# Estimates from a network trained on simulations for materials that may not exist (not calculations)

According to ML-r2SCAN+SOC, K<sub>2</sub>SiO<sub>2</sub>S [P-1, No. 2] has an energy separation of the spin-split conduction bands of 0 meV.
At the ML-r2SCAN+SOC level, MoNb<sub>4</sub>O<sub>13</sub> [P1, No. 1] shows an energy separation of the spin-split conduction bands of 0 meV.
According to ML-r2SCAN+SOC, CeK<sub>8</sub>Se<sub>6</sub> [I-4m2, No. 119] has an energy separation of the spin-split conduction bands of 1 meV.
At the ML-r2SCAN+SOC level, W<sub>3</sub>Sc<sub>2</sub>Sr<sub>6</sub>O<sub>18</sub> [P2<sub>1</sub>, No. 4] shows an energy separation of the spin-split conduction bands of 2 meV.
According to ML-r2SCAN+SOC, TiRb<sub>2</sub>PoTe<sub>2</sub> [Cmcm, No. 63] has an energy separation of the spin-split conduction bands of 0 meV.
According to ML-r2SCAN+SOC, Na<sub>2</sub>InSbSe<sub>4</sub> [I-42m, No. 121] has an energy separation of the spin-split conduction bands of 6 meV.
According to ML-r2SCAN+SOC, RaBaB<sub>2</sub>O<sub>5</sub> [P-1, No. 2] has an energy separation of the spin-split conduction bands of 0 meV.
According to ML-r2SCAN+SOC, VAlO<sub>4</sub> [I4<sub>1</sub>md, No. 109] has an energy separation of the spin-split conduction bands of 0 meV.